Machine-learning estimates, not calculations

The nearest-neighbour configuration of a single Zn atom replacing C and Pt substituting for Si in 4H-SiC was studied in estimated HSE06, where its defect-pair binding energy for Pt_Si(0) + Zn_C(-1) → Pt_Si–Zn_C(-1) equals 1.73 eV.